RuSb2(101)/RbCl(100) heterojunction by ML-r2SCAN+rVV10 with HSE06 band edges -> valence band offset (RuSb2 relative to RbCl) 3.34 eV